Rough figures, taken from calculations and perturbed at random.

Turning to the Hg₀.₀₆₂₅Cd₀.₈₁₂₅Mg₀.₁₂₅Se/AlSb heterojunction on Hg₀.₁₂₅Zn₀.₈₇₅Te(110), the approximate HSE06 + SOC valence band lineup (Hg₀.₀₆₂₅Cd₀.₈₁₂₅Mg₀.₁₂₅Se measured from AlSb) amounts to about -1.18 eV.
We report the approximate HSE06 pair binding energy (energy released on pairing) for neutral pair from neutral constituents for Be on B's site next to C on B's site in BN (F-43m) as about 6.28 eV.
Within approximate HSE06 (Ansatz, unrelaxed), the E_seg relative to the bulk for As_Si in the film at the a-Ti₀.₅₀Si₀.₅₀/Si interface (wide sample 5, site 11, coordination: 4 Ti, 3 Si) comes to about -0.34 eV.
What does approximate r2SCAN+rVV10 give for the ideal work of separation of fcc Pd(100)/orthorhombic RbO(011) (remark: this method failed a lab check: work of separation)? 0.64 J/m2.
Evaluating the energy change on moving the impurity from bulk germanium to the interface for substitutional C on Ge or Si sites at the Ge/Si₀.₂₅Ge₀.₇₅(001) interface (1.59×10¹⁴ per cm²) (remark: the alloy is an ordered stand-in) with approximate HSE06 gives -0.15 eV.
The ideal work of separation for fcc Cu(111)/CsCl-type TmTl(111), according to approximate r2SCAN+rVV10, is 2.07 J/m2.
Note that the approximate r2SCAN+rVV10 with HSE06 band edges conduction band lineup (GeO₂ measured from Al₂O₃) for tetragonal GeO₂(100) on top of monoclinic Al₂O₃(100) is about -3.5 eV.
Next is Te in place of N at the interface of AlN on GaN(0001) (2.85×10¹⁴ per cm²), where approximate HSE06 puts the ΔE vs. main interface site (N site, GaN atomic layer 4) at 0.00 eV.
Modelling a fcc Pb(100)/orthorhombic Sb₂S₃(100) stack (remark: this method failed a lab check: a barrier's change between two metals on one substrate) with approximate r2SCAN+rVV10 with HSE06 band edges, one finds that the Schottky barrier height for electrons is -0.06 eV.
If you need the pair binding energy (energy released on pairing) for neutral pair from neutral constituents for the complex formed by interstitial H and Sr on the La site (Hᵢ–Sr_La) in hexagonal La₂O₃ (P-3m1), approximate HSE06 gives 4.67 eV.
With the approximate HSE06 functional, the pair binding energy (energy released on pairing) for neutral pair from neutral constituents for the complex formed by N on the C site and B on the Si site (NC–BSi) in zinc blende CSi works out to 2.2 eV.
Turning to the complex formed by a P vacancy and S on the P site (VP–SP) in zinc blende InP (remark: at or just beyond a band edge in HSE06), the approximate r²SCAN (4+/2+) charge transition level above the VBM amounts to -0.8 eV.
The value we adopt for the approximate r²SCAN pair binding energy (energy released on pairing) for (Zn_Al-Zn_Al)⁰ formed from Zn_Al⁰ + Zn_Al⁰ of the complex formed by Zn on the Al site and Zn on the Al site (ZnAl–ZnAl) in α-Al₂O₃ is about -0.06 eV.
Going by approximate r²SCAN, the shift in band alignment of Si₀.₅Ge₀.₅ with respect to germanium for Si₀.₅Ge₀.₅ on Ge(001) with a substitutional Pb impurity (Ge or Si site) at the interface (1.55×10¹⁴ per cm²) (remark: the alloy is an ordered stand-in) should be about -0.01 eV.
Evaluating the most negative segregation energy for Mn in Mo at 800 K with approximate r²SCAN gives -0.44 eV.
If approximate r2SCAN+rVV10 with HSE06 band edges is used for the 2D heterostructure MoSeS/MoTeSe, the resulting conduction band lineup (MoSeS measured from MoTeSe) is about -0.28 eV.
Density functional theory with approximate r²SCAN puts the impurity segregation energy (interface minus bulk Si₀.₇₅Ge₀.₂₅) for Be_Ge or Be_Si at the interface between Si and the Si₀.₇₅Ge₀.₂₅(001) substrate (1.66×10¹⁴ per cm²) (remark: the alloy is an ordered stand-in) at 0.0 eV.
Turning to Be_Ge or Be_Si at the interface between Si and the Si₀.₇₅Ge₀.₂₅(001) substrate (1.66×10¹⁴ per cm²) (remark: the alloy is an ordered stand-in), the approximate r²SCAN impurity segregation energy (interface minus bulk Si₀.₇₅Ge₀.₂₅) amounts to -0.01 eV.
